Estimated by a model fitted to DFT

P4/nmm CuMnAs(100)/Fm-3m PbTe(110) stack | ML-r2SCAN+rVV10 (remark: this method failed a lab check: work of separation) | work of interfacial separation 1.02 J m-2
P63mc Ru7B3(10-10)/Cmcm CaTi2O4(001) stack | ML-r2SCAN+rVV10 | work of interfacial separation 2.75 J m-2